Machine-learning estimates, not calculations

Compound	Space group	Case	Method	Migration barrier [eV]
fluorite-type NiSi₂	#225	vacancy-mediated titanium diffusion on the silicon sublattice	surrogate DFT-r2SCAN	1.8
tetragonal ZrO₂	#137	vacancy-mediated sulfur diffusion on the oxygen sublattice, q=0	estimated DFT-HSE06	2.64
3C-SiC	#216	vacancy-mediated barium diffusion on the silicon sublattice, q=+2	ML-predicted DFT-r2SCAN	5.92
monoclinic HfO₂	#14	interstitial phosphorus (Pᵢ) diffusion, q=+3	ML-DFT-r2SCAN	2.54
diamond-cubic Ge	#227	interstitial bromine (Brᵢ) diffusion, q=-1	surrogate DFT-r2SCAN	1.18